Surrogate-model predictions

| Compound | Theory | W<sub>sep</sub> [J m⁻²] |
|---|---|---|
| hexagonal Ti(0001) grown on orthorhombic Pd<sub>3</sub>S(111) | ML-estimated r²SCAN+rVV10 | 4.63 |